Rough figures, taken from calculations and perturbed at random

At the approximate hybrid DFT (HSE06) level, Al on Si's site next to interstitial Li in diamond cubic Si (Fd-3m) shows a binding energy (positive if they attract) (Al_Si(-1) + Li_i(+1) → Al_Si–Li_i(0)) of -0.06 eV.
At the approximate hybrid DFT (HSE06) level, the C_O-Zr_Hf complex in HfO₂ (Pca2₁) shows a binding energy (positive if they attract) (between neutral defects) of -0.06 eV.
At the approximate hybrid DFT (HSE06) level, the Ga_Al-N_O complex in α-Al₂O₃ shows a binding energy (positive if they attract) (Ga_Al(0) + N_O(-1) → Ga_Al–N_O(-1)) of 0.67 eV.